C14H16Si4O3 (No. 2) was studied in ML-r²SCAN+rVV10, where its hole effective mass mh* equals 8.4 m0. Pt4H7N5Se (No. 2) was studied in ML-r²SCAN+rVV10, where its hole effective mass mh* equals 1.10 m0.